These calculated values have been blurred a little, so none is exact

formula  space group  system  theory  result
m-HfO2  -  Ti_Hf substitution paired with a lithium interstitial  approximate HSE06  binding energy of the neutral pair 2.38 eV
hexagonal La2O3  P-3m1  vacancy on the La sublattice and interstitial H on neighbouring sites  approximate HSE06  -2/-4 charge-state transition energy above the VBM 3.82 eV
α-quartz SiO2  P3221  As on the Si sublattice immediately neighbouring one S atom in place of a host O atom  approximate HSE06  +1/0 level, VBM-referenced 4.3 eV
4H-SiC  -  Si-on-C substitution as a nearest neighbour of an interstitial F atom  approximate HSE06  binding energy (positive if they attract) (Si_C(0) + F_i(-1) → Si_C–F_i(-1)) 0.46 eV
corundum (Al2O3)  -  one Y atom in place of a host Al atom paired with C at a site normally held by Al at nearest-neighbour distance  approximate HSE06  ε(0/-1) referenced to the valence band edge 5.15 eV
germanium  #227  vanadium diffusing interstitially, diamond-cubic, singly positive, unpaired electrons: 4  approximate hybrid DFT (HSE06)  E_mig for 3D diffusion 0.4 eV
Sc2O3  -  substitutional Ga on the Sc sublattice diffusing with a Sc vacancy [-3], bixbyite  approximate HSE06  activation energy for migration (in all three dimensions) 1.95 eV
monoclinic ZrO2  -  F at an O site next to Hf in place of one Zr atom  approximate HSE06  ε(+1/0) − E_V 5.45 eV
hexagonal GaN  -  C on the Ga site next to a C_N substitution  approximate HSE06  neutral complex dissociation energy 4.44 eV
silicon  -  Zn on the Si sublattice paired with one H atom in an interstitial position at nearest-neighbour distance  approximate HSE06  binding energy when E_F lies at mid-gap 1.67 eV
C  Fd-3m  Mg_C-V_C pair  approximate HSE06  binding energy of the neutral pair 8.83 eV
beta-Ga2O3  C2/m  Mg_Ga-Zn_Ga complex  approximate HSE06  binding energy for all-neutral constituents 0.35 eV